Estimates, from a fitted model

ML-estimated shear modulus [GPa]
Rb5Cr3Cl14, 9
Ru$_{3}$Mg (I4/mmm), 75
Pr6Ti6W2O27, 63
BrCl5, 4.1
Lu$_{2}$SrAl$_{2}$O$_{7}$, 110
Be$_{0.85}$Pt$_{0.15}$O, 120
Y$_{0.98}$CrCd$_{0.02}$O$_{3}$, 100
Mg$_{2}$AgPb, 20
Ir$_{3}$Zn, 120
Li2Pr2Ge5, 38
KRb2Ca2MnF9, 27
Ti$_{0.15}$Ta$_{0.85}$B$_{1.92}$, 230
CrCoPt, 100
Fe$_{0.99}$Ni$_{0.01}$, 79
Nd2SrFe2O7, 74
ZrCuPbO$_{5}$, 54